ML estimates for real and hypothetical materials (not simulated directly):

When Zn0.9375Hg0.0625Se/MgS, pseudomorphic on GaAs(110) is calculated with ML-HSE06+SOC (remark: this method failed a lab check), the electron barrier from the first layer into the second is 0.77 eV. We ran ML-r2SCAN+U on Fe2As(NbO4)3 (C2/c, No. 15) (remark: without LO-TO splitting) and found that its top optical phonon is 909 cm⁻¹.